Values estimated by a neural network for materials that may not exist (not calculations).

Crystal, Symmetry, Functional, F_vib(298 K) [meV atom⁻¹]
VTaCu6S8, P-4m2, ML-r²SCAN, -4
CdGeAl2O6, R-3, ML-r2SCAN+U, 61
NaLa2AsS5, Cmc21, ML-r²SCAN, -22
Sn3Hf3Sb2O15, P312, ML-r²SCAN, 34